A fitted model's guesses for materials that may not exist

ML-DFT-r2SCAN run on Ga3Nb on amorphous Al2O3 (remark: a learned potential made the glass) finished: unrelaxed work of separation = 0.68 J m⁻²
ML-DFT-HSE06 run on monoclinic AlAsCr2K6Se9 in C2/m, #12 finished: high-frequency dielectric constant = 5.00
ML-HSE06 + spin-orbit coupling run on MgS0.875Te0.125/GaAs0.8125Sb0.1875 heterostructure (substrate: Si0.8125Ge0.1875(001)) (remark: this method failed a lab check) finished: barrier height for electrons going from MgS0.875Te0.125 to GaAs0.8125Sb0.1875 = -0.30 eV
ML-r²SCAN+D4 run on tetragonal Cl2I13La3Te3 in I-42m, #121 (remark: without LO-TO splitting) finished: highest Γ-point phonon frequency = 213 cm^-1